Learned estimates of DFT results for known or invented materials:

amorphous Si77Mo16B7 oxide was studied in ML-r2SCAN+rVV10 (remark: a learned potential made the glass), where its E-modulus equals 56 GPa.
Within ML-r2SCAN+rVV10, amorphous B44Hf26Al24Fe6 oxide (remark: a learned potential made the glass) is found to have an E-modulus of 95 GPa.
Within ML-r2SCAN+rVV10, amorphous Se50Zr50 oxide (remark: a learned potential made the glass) is found to have an E-modulus of 64 GPa.
a-Ta2O5–Sc2O3 (94 mol% Ta2O5, 6 mol% Sc2O3) was studied in ML-r2SCAN+rVV10 (remark: a learned potential made the glass), where its E-modulus equals 92 GPa.
Within ML-r2SCAN, amorphous Fe81P13Co6 (remark: a learned potential made the glass; the modulus is about 15% above a fully relaxed glass's) is found to have an E-modulus of 147 GPa.
a-Si0.84Sr0.16O1.2N0.42 was studied in ML-r2SCAN+rVV10 (remark: a learned potential made the glass), where its E-modulus equals 93 GPa.
a-Al2O3–SiO2–GeO2 (56.2 mol% Al2O3, 32.8 mol% SiO2, 10.9 mol% GeO2) was studied in ML-r2SCAN+rVV10 (remark: a learned potential made the glass), where its E-modulus equals 129 GPa.
Within ML-r2SCAN+rVV10, amorphous Sn47Ga29Ge24 oxide (remark: a learned potential made the glass) is found to have an E-modulus of 112 GPa.
a-MgO–ZnO–Ga2O3–SnO2 (36.6 mol% MgO, 35.4 mol% ZnO, 14.3 mol% Ga2O3, 13.7 mol% SnO2) was studied in ML-r2SCAN+rVV10 (remark: a learned potential made the glass), where its E-modulus equals 113 GPa.
Within ML-r2SCAN+rVV10, a-Bi2O3–TiO2–PbO (41.8 mol% Bi2O3, 34 mol% TiO2, 24.1 mol% PbO) (remark: a learned potential made the glass) is found to have an E-modulus of 46.8 GPa.
a-Ge4As12Se84 (at.%) was studied in ML-r2SCAN+rVV10 (remark: a learned potential made the glass), where its E-modulus equals 12.4 GPa.
amorphous C at 2.745 g/cm³ was studied in ML-r2SCAN+rVV10 (remark: a learned potential made the glass), where its E-modulus equals 509 GPa.
a-HfO2–ZnO (93 mol% HfO2, 7 mol% ZnO) was studied in ML-r2SCAN+rVV10 (remark: a learned potential made the glass), where its E-modulus equals 149 GPa.
amorphous Ge22In9Se69 was studied in ML-r2SCAN+rVV10 (remark: a learned potential made the glass), where its E-modulus equals 17.3 GPa.
Within ML-r2SCAN+rVV10, a-Ta2O5–TiO2–TeO2–Nb2O5 (31.5 mol% Ta2O5, 45.6 mol% TiO2, 20.1 mol% TeO2, 2.7 mol% Nb2O5) (remark: a learned potential made the glass) is found to have an E-modulus of 88 GPa.
amorphous Ti61Hf20Al19 oxide was studied in ML-r2SCAN+rVV10 (remark: a learned potential made the glass), where its E-modulus equals 136 GPa.
Within ML-r2SCAN+rVV10, a-Al2O3–TiO2–SiO2 (69.5 mol% Al2O3, 15.3 mol% TiO2, 15.3 mol% SiO2) (remark: a learned potential made the glass) is found to have an E-modulus of 149 GPa.
Within ML-r2SCAN+rVV10, a-Al22Ge17As18Se43 (at.%) (remark: a learned potential made the glass) is found to have an E-modulus of 39.3 GPa.
Within ML-r2SCAN+rVV10, a-In2O3-Bi2O3-Al2O3 (molar ratio 85:10:5) (remark: a learned potential made the glass) is found to have an E-modulus of 99 GPa.
Within ML-r2SCAN+rVV10, a-Si15Sb44Te36Se5 (at.%) (remark: a learned potential made the glass) is found to have an E-modulus of 23.5 GPa.
Within ML-r2SCAN+rVV10, amorphous Sb17Ge6Se77 (remark: a learned potential made the glass) is found to have an E-modulus of 15.8 GPa.
a-Co92Hf8 (at.%) was studied in ML-r2SCAN (remark: a learned potential made the glass; the modulus is about 15% above a fully relaxed glass's), where its E-modulus equals 156 GPa.
amorphous Ga46Te43Se11 was studied in ML-r2SCAN+rVV10 (remark: a learned potential made the glass), where its E-modulus equals 36.2 GPa.
Within ML-r2SCAN+rVV10, amorphous Mo86Zn12Si2 oxynitride with 50% N (remark: a learned potential made the glass) is found to have an E-modulus of 118 GPa.
a-W45C55 (at.%, 2.266 g/cm3) was studied in ML-r2SCAN+rVV10 (remark: a learned potential made the glass), where its E-modulus equals 277 GPa.
a-TeO2–Al2O3 (85.1 mol% TeO2, 14.9 mol% Al2O3) was studied in ML-r2SCAN+rVV10 (remark: a learned potential made the glass), where its E-modulus equals 51.2 GPa.
Within ML-r2SCAN+rVV10, a-SiO2–TiO2–ZnO (63 mol% SiO2, 19 mol% TiO2, 18 mol% ZnO) (remark: a learned potential made the glass) is found to have an E-modulus of 66 GPa.
amorphous Al62Si27Hf11 oxynitride with 23% N was studied in ML-r2SCAN+rVV10 (remark: a learned potential made the glass), where its E-modulus equals 155 GPa.
amorphous Sr67Ta24La9 oxide was studied in ML-r2SCAN+rVV10 (remark: a learned potential made the glass), where its E-modulus equals 61 GPa.
amorphous Al54Si25Sr21 oxide was studied in ML-r2SCAN+rVV10 (remark: a learned potential made the glass), where its E-modulus equals 86 GPa.
a-Nb2O5-Ta2O5 (molar ratio 81:19) was studied in ML-r2SCAN+rVV10 (remark: a learned potential made the glass), where its E-modulus equals 68 GPa.
Within ML-r2SCAN, a-Ti65Ta23Zr12 (at.%) (remark: a learned potential made the glass; the modulus is about 15% above a fully relaxed glass's) is found to have an E-modulus of 87 GPa.